| formula | symmetry | functional | result |
|---|---|---|---|
| P-3m1 HfS2(0001) on P-3m1 SrMg2Bi2(0001) | - | ML-r²SCAN+rVV10 | shortest distance across 2.6 Å |
| Sr2Si3 | #71 | ML-DFT (r2SCAN) | reflectance (450 nm) 38 % |